These calculated values have been blurred a little, so none is exact.

Question: For C on O's site next to Ge on Zr's site in monoclinic ZrO2 (P21/c) (remark: some electrons of C_O–Ge_Zr(-4) may be the host's own), what is the association energy for Fermi level at the conduction band minimum (positive = bound) in approximate HSE06? Answer: about -0.59 eV.
This section concerns Al on Zr's site next to Sr on Zr's site in monoclinic ZrO2 (P21/c) (remark: the host may rearrange around Al_Zr–Sr_Zr(0); the host may rearrange around Sr_Zr(0)), whose association energy for neutral pair from neutral constituents (positive = bound) in approximate HSE06 is about 0.70 eV.
Method: approximate HSE06; property: association energy for neutral pair from neutral constituents (positive = bound); structure: O on As's site next to Zn on Ga's site in zinc-blende GaAs (F-43m); value: about 1.91 eV.
The predicted energy to transfer the dopant from the In0.5Ga0.5As interior to the interface for Se in place of As or P at the interface of In0.5Ga0.5As on InP(001) (0.72×10¹⁴ per cm²), using approximate r²SCAN, is -0.04 eV.
Within the approximate HSE06 approximation, the (2+/0) CTL above the VBM for a pair made of an O atom occupying a N lattice site and a S atom occupying a N lattice site in wurtzite aluminum nitride (P6_3mc) takes the value about 4.6 eV.
Checked the approximate r2SCAN+rVV10 with HSE06 band edges CBM of WTeSe relative to Mo0.5W0.5Se2 for the 2D heterostructure WTeSe/Mo0.5W0.5Se2 and got -0.31 eV.
We consider Sc in place of Al or Ga at the interface of AlN on GaN(0001) (2.85×10¹⁴ per cm²), for which the approximate HSE06 energy to transfer the dopant from the AlN interior to the interface is about 0.02 eV.
Applied to H as an interstitial at the interface of Al0.25Ga0.75As on GaAs(001) (1.56×10¹⁴ per cm²), approximate HSE06 gives the energy to transfer the dopant from the GaAs interior to the interface as about 0.0 eV.
The (0/2-) CTL above the VBM for C on Al's site next to interstitial H in alpha-Al2O3 (R-3c) (remark: C_Al–H_i(-2) has rearranged away from the named sites), according to approximate r²SCAN, is 4.76 eV.
Approximate r²SCAN predicts the segregation free energy at grain boundaries (ΔF_seg) for technetium in molybdenum at 400 K to be -0.59 eV.
We report the approximate r²SCAN (0/-) CTL above the VBM for a pair made of an interstitial C atom and an interstitial N atom in diamond cubic silicon (Fd-3m) as 0.52 eV.
The short answer is that the approximate r2SCAN+rVV10 work of adhesion W_adh for rigid separation for monolayer HfS2 on Sc(0001) is about 2.42 J m⁻².
The value we adopt for the approximate r²SCAN energy at the substitutional site in the sixth Ge atomic layer relative to the main interface site of Si0.5Ge0.5 on Ge(001) with a substitutional B impurity (Ge or Si site) at the interface (1.55×10¹⁴ per cm²) (remark: the alloy is an ordered stand-in) is about -0.1 eV.
The approximate r2SCAN (VASP, relaxed) value of the energy change on segregation from the bulk for Al for Ge in plane 4 (site 3, with 3 Ge and 1 Si as neighbours) at a contact of amorphous Ti0.50(Si,Ge)0.50 on Si0.5Ge0.5, sample 3 is 0.0 eV.
